Estimates, from a fitted model

ML-estimated bulk modulus B [GPa]:
Ni3As, 177
CeBO3F, 110
TaPRu, 251
strontium ruthenium oxide (Sr2Ru3O9), 109
barium strontium telluride (Ba3SrTe), 16.6
LaMn2 intermetallic, 55
manganese cobalt sulfide (Mn2CoS4), 68
iridium carbide (Ir3C), 353
SrY6Zn2Si2C4, 92
rubidium ytterbium bromide (RbYbBr3), 20.2
BaTm2S4, 67
IrTa12 intermetallic, 219
FeGeS3, 39.4
yttrium iron antimonide (YFe4Sb12), 92
sodium yttrium oxide (Na3YO3), 73
nickel carbide (Ni3C2), 216
CrNb3Au2 intermetallic, 202
La5Si2.2Ge0.8, 54
rhenium manganese nitride (Re2.03Mn0.97N), 315
Ti7Mn, 108
ZnSiSb2, 59
LaTi2C, 89
LaCO3F0.9Cl0.1 [P-62c], 103
Li4Ga2TeSe4, 34.4